Surrogate-model predictions

compound; method; remark; interfacial work of separation [J/m2]
Pd3Sn (111) with a nickel carbide (01-12) overlayer; ML-predicted r2SCAN+rVV10; -; 3.36
iron monoboride (110) with a magnesium (0001) overlayer; ML-predicted r2SCAN+rVV10; -; 1.77
I4/mmm TiAl3(001) on Pnma Co2Si(001); ML-predicted r2SCAN+rVV10; -; 4.06
P63/mmc Ru(0001) on C2/m TaTe2(20-1); ML-predicted r2SCAN+rVV10; -; 1.86
indium (001) with a V2GaC (0001) overlayer; ML-predicted r2SCAN+rVV10; -; 3.03
Zr3Al3C5 (0001) with an ytterbium (111) overlayer; ML-predicted r2SCAN+rVV10; -; 2.11
cubic gallium nitride (110) with an yttrium orthoferrite (100) overlayer; ML-predicted r2SCAN+rVV10; -; 2.15
niobium ditelluride (10-1) with an YAg (100) overlayer; ML-predicted r2SCAN+rVV10; -; 1.84
silicon (110) with a Bi2GeTe4 (0001) overlayer; ML-predicted r2SCAN+rVV10; -; 0.65
F-43m InSb(110) on Immm LiC(101); ML-predicted r2SCAN+rVV10; -; 0.26
In(101) on Ta-ended Ta2AlC(0001) (211 MAX structure); ML-predicted r2SCAN+rVV10; this method has passed no lab check, and failed one on pairs that react; 3.12
Cmcm ZrGe2(010) on Fm-3m Co(111); ML-predicted r2SCAN+rVV10; -; 3.66